Machine-learning estimates, not calculations

| Crystal | Functional | Remark | Result |
|---|---|---|---|
| film of orthorhombic PbBr2(100) on tetragonal K2UO4(001) | ML-predicted r2SCAN+rVV10 | - | interface separation energy 0.26 J m⁻² |
| I4/mcm Ta2Si(101) on Cmcm ScGe(010) | ML-predicted r2SCAN+rVV10 | - | interface separation energy 2.93 J m⁻² |
| film of cubic InTe(111) on cubic Cu3Au(100) | ML-predicted r2SCAN+rVV10 | - | interface separation energy 1.7 J m⁻² |
| film of tetragonal IrO2(100) on tetragonal NbIr(101) | ML-predicted r2SCAN+rVV10 | - | interface separation energy 4 J m⁻² |
| Fm-3m Ag(111) on P213 PdGa(100) | ML-predicted r2SCAN+rVV10 | - | interface separation energy 2.04 J m⁻² |
| film of cubic Pd(100) on cubic Rh(110) | ML-predicted r2SCAN+rVV10 | - | interface separation energy 3.82 J m⁻² |
| film of orthorhombic Rh2O3(100) on tetragonal SrWO4(001) | ML-predicted r2SCAN+rVV10 | - | interface separation energy 1.91 J m⁻² |
| film of CuZn(110) on C-terminated WC(0001) | ML-predicted r2SCAN+rVV10 | this method has passed no lab check, and failed one on pairs that react | work of interfacial separation per unit area 4.02 J m⁻² |